Properties predicted by machine learning for materials that may not exist.

[ML-r2SCAN+rVV10 with HSE06 band edges] Co(10-10)–1L-PdS2 interface (remark: this method failed a lab check): Schottky barrier height for electrons = 0.9 eV
[ML-r2SCAN+rVV10 with HSE06 band edges] Al(100)–1L-SnS interface (remark: this method failed a lab check): Schottky barrier height for electrons = 0.9 eV
[ML-r2SCAN+rVV10 with HSE06 band edges] Ag(110)–1L-PtSe2 interface (remark: this method failed a lab check): Schottky barrier height for electrons = 0.7 eV
[ML-r2SCAN+rVV10 with HSE06 band edges] Zn(10-10)–1L-SnS interface (remark: this method failed a lab check): Schottky barrier height for electrons = 0.9 eV
[ML-r2SCAN+rVV10 with HSE06 band edges] Hf(0001)–1L-antimonene interface (remark: this method failed a lab check): Schottky barrier height for electrons = 0.8 eV
[ML-r2SCAN+rVV10 with HSE06 band edges] Au(111)–1L-PdSe2 interface (remark: this method failed a lab check): Schottky barrier height for electrons = 0.9 eV
[ML-r2SCAN+rVV10 with HSE06 band edges] Ag(110)–1L-antimonene interface (remark: this method failed a lab check): Schottky barrier height for electrons = 0.6 eV
[ML-r2SCAN+rVV10 with HSE06 band edges] Bi(01-12)–1L-α-In2Se3 (octahedral In down) interface (remark: this method failed a lab check): Schottky barrier height for electrons = -0.4 eV